| Compound | Space group | Method | c-axis hole mass mh,c [m_e] |
|---|---|---|---|
| Al8Cu3Bi2As9O42 | C2/c | ML-r2SCAN | 11.6 |